Estimates, from a fitted model

Columns: ML-estimated lattice constant a [ångströms]; ML-estimated formation enthalpy [eV/atom]
CuFeCe (Fd-3m): 7.00, -0.13
Nd0.06Zr1.94Sb (I4/mmm): 6.71, -0.80
Cr2.85Co0.15Al (I-4m2): 5.324, -0.15
Rh2HgO4 (Fd-3m): 8.78, -0.86
ErInPd0.95Pt0.05 (P-62m): 7.99, -0.88
RbAs4IO6 (P6/mmm): 5.171, -1.40
SnMnLi2S4 (I-42m): 5.860, -1.06
O5Au6 (P63/mcm): 6.54, 0.01
CrAs0.1Sb0.9 (P63/mmc): 4.487, -0.07
Fe0.15Cr1.85O3 (R-3c): 5.335, -2.31
SnHgAg2Te4 (I-42m): 6.49, -0.15
KSn0.1Ge0.9Br3 (R3m): 9.30, -1.22
Ni6ZrGe6 (P6/mmm): 5.255, -0.43
YbI3O9 (P63): 9.15, -1.06
Pd2BiDy2 (I4/mmm): 7.23, -0.94